Estimates for ideal, clean interfaces

* Pb(001)/Ca-terminated orthorhombic perovskite-structured CaSnO3(010) interface: ML-estimated r2SCAN+rVV10 (remark: this method failed a lab check: a work of adhesion's change between two substrates) interface separation energy 0.4 J m-2
* orthorhombic PdGe(101) with an α-Ta(110) overlayer: ML-estimated r2SCAN+rVV10 work of separation per unit area 4 J m-2
* cubic TmAu(111) with a tetragonal NbAs(001) overlayer: ML-estimated r2SCAN+rVV10 work of separation per unit area 3 J m-2
* tetragonal Y2BiO2(001) with an α-Al(100) overlayer: ML-estimated r2SCAN+rVV10 work of separation per unit area 2.4 J m-2
* Fm-3m Pt(100) on P6222 NbSi2(0001): ML-estimated r2SCAN+rVV10 work of separation per unit area 5.1 J m-2
* Ga(010)/MnP-structured NiGe(111) interface: ML-estimated r2SCAN+rVV10 (remark: this method has passed no lab check, and failed one on pairs that react) interface separation energy 1.9 J m-2
* hexagonal MoS2(0001) with a hexagonal Cr2AlC(0001) overlayer: ML-estimated r2SCAN+rVV10 (remark: this method failed a lab check: work of separation) work of separation per unit area 1.9 J m-2
* I41/amd Mo2N(001) on R-3m Y2C(10-14): ML-estimated r2SCAN+rVV10 work of separation per unit area 2.4 J m-2